{"formula": "Pb(001) on top of MgTiO3(0001) (ilmenite structure)", "xc": "ML-r2SCAN+rVV10", "remark": "this method failed a lab check", "ideal work of separation [J/m²]": 0.50}
{"formula": "half-Heusler NbCoGe", "xc": "ML-GW (G0W0@r2SCAN)", "estimated band gap [eV]": 1.12}
{"formula": "GaAl3O6", "sg": "R-3", "case": "(10-14) surface, from the bulk band edges", "xc": "ML-DFT-HSE06", "VBM depth below vacuum [eV]": 8.19}
{"formula": "KGdSiSe4", "sg": "P2_1", "case": "(100) surface", "xc": "ML-r2SCAN+rVV10", "VBM depth below vacuum [eV]": 4.61}
{"formula": "amorphous Ta63W37 oxide", "xc": "ML-DFT-r2SCAN", "remark": "a learned potential made the glass", "static relative permittivity": 16.0}
{"formula": "tin disulfide (SnS2)", "sg": "R-3m", "case": "vanadium dopant on a tin site", "xc": "ML-r2SCAN+rVV10 with HSE06 band edges", "remark": "further charges may be stable", "transition level ε(1-/0) measured from the VBM [eV]": 1.72}
{"formula": "lanthanum copper germanide La2CuGe3", "sg": "Fmmm", "case": "(110) surface", "xc": "ML-r2SCAN+rVV10", "WF [eV]": 3.58}
{"formula": "amorphous Ge19Si18Se44Te19", "xc": "ML-r2SCAN with HSE06's shift", "remark": "a learned potential made the glass; this method failed a lab check", "estimated Tauc gap [eV]": 1.25}
{"formula": "LaBi3Ge3Se3S9", "sg": "P-1", "xc": "ML-GW (G0W0@r2SCAN)", "estimated band gap [eV]": 2.39}
{"formula": "potassium magnesium fluoride (KMgF3)", "sg": "P6_3/mmc", "xc": "ML-r2SCAN+rVV10", "electron effective mass m* [m_0]": 0.54}
{"formula": "I-42d AgInTe2(110) covered by Pm-3m Ti3InN(100), lattice match 2", "xc": "ML-r2SCAN+rVV10 with HSE06 band edges", "remark": "this method failed a lab check", "n-type SBH [eV]": 0.06}
{"formula": "Se86C14 glass", "xc": "ML-r2SCAN+D3", "remark": "a learned potential made the glass", "formation energy per atom [eV/atom]": -0.04}
{"formula": "Cr3OsSe2", "sg": "P-3m1", "case": "(0001) surface", "xc": "ML-DFT-r2SCAN", "WF [eV]": 4.91}
{"formula": "NaPr(TeO4)2", "sg": "P-1", "case": "oxygen self-interstitial (O_i)", "xc": "ML-r2SCAN with HSE06 band edges", "remark": "further charges may be stable; 4f levels left out", "transition level ε(0/1+) measured from the VBM [eV]": 2.00}
{"formula": "Ir(111) on top of Zr-terminated Zr2SnC(0001) (211 MAX structure)", "xc": "ML-r2SCAN+rVV10", "remark": "this method failed a lab check", "ideal work of separation [J/m²]": 5.80}
{"formula": "Nb4P3N", "sg": "R3m", "case": "neutral missing phosphorus atom (V_P), P-rich", "xc": "ML-DFT-r2SCAN", "formation energy [eV]": 2.90}
{"formula": "Zn4SiN4", "sg": "Pc", "xc": "ML-DFT-HSE06", "estimated band gap [eV]": 2.08}
{"formula": "lithium lanthanum silver oxide LiLa2AgO4", "sg": "P4/mmm", "case": "(110) surface", "xc": "ML-DFT-r2SCAN", "VBM depth below vacuum [eV]": 4.94}
{"formula": "fcc gold", "case": "dilute Ta impurity", "xc": "ML-DFT-r2SCAN", "enthalpy of solution from the pure element [eV]": 0.41}
{"formula": "In0.8125Ga0.1875As0.875P0.125/Hg0.125Cd0.875S0.0625Se0.875Te0.0625 heterojunction, coherently strained to (001)-oriented GaSb", "xc": "ML-HSE06 + SOC", "remark": "this method failed a lab check", "conduction-band offset (Hg0.125Cd0.875S0.0625Se0.875Te0.0625 minus In0.8125Ga0.1875As0.875P0.125) [eV]": 0.15}
{"formula": "TiC2O4", "sg": "P2_1/c", "xc": "ML-DFT-HSE06", "ε_inf": 3.82}
{"formula": "yttrium indium oxide (YInO3)", "sg": "P6_3cm", "case": "zirconium dopant on an yttrium site (Zr_Y), in the growth that favours it most", "xc": "ML-r2SCAN with HSE06 band edges", "remark": "further charges may be stable", "midgap formation energy [eV]": -0.75}
{"formula": "BaSbO2I", "sg": "Cmcm", "xc": "ML-r2SCAN+rVV10", "electron effective mass m* [m_0]": 0.73}
{"formula": "bismuth indium telluride BiInTe", "sg": "C2/m", "case": "at 300 K", "xc": "ML-r2SCAN+rVV10", "isotopically pure κph [W/(m·K)]": 2.29}
{"formula": "Si0.25N0.38H0.37 glass (2.031 g/cm3)", "xc": "ML-DFT-r2SCAN", "remark": "a learned potential made the glass", "static relative permittivity": 5.22}
{"formula": "P63/mmc Ru(10-11) on P63/mmc MnTe(0001)", "xc": "ML-r2SCAN+rVV10", "remark": "this method failed a lab check", "ideal work of separation [J/m²]": 2.35}
{"formula": "RhNiP6", "sg": "P2/c", "xc": "ML-DFT-HSE06", "estimated band gap [eV]": 0.00}
{"formula": "R-3 CaSnF6(01-12) covered by I4/mcm Nb5Si3(100)", "xc": "ML-r2SCAN+rVV10 with HSE06 band edges", "remark": "this method failed a lab check", "n-type SBH [eV]": 0.80}
{"formula": "barium aluminum arsenide Ba5Al2As6", "sg": "Pbam", "xc": "ML-r2SCAN+rVV10", "remark": "without LO-TO splitting", "highest-frequency Γ mode without LO–TO splitting [1/cm]": 347}
{"formula": "NdLuGaAlO6", "sg": "P-1", "case": "(001) surface", "xc": "ML-DFT-r2SCAN", "remark": "4f levels left out", "VBM depth below vacuum [eV]": 6.06}
{"formula": "Ga15FeSi16O48", "sg": "Cm", "xc": "ML-PBE0", "estimated band gap [eV]": 3.55}
{"formula": "calcium strontium vanadium oxide CaSr2V2O8", "sg": "R-3m", "case": "(10-11) surface, from the bulk band edges", "xc": "ML-DFT-r2SCAN", "VBM depth below vacuum [eV]": 5.34}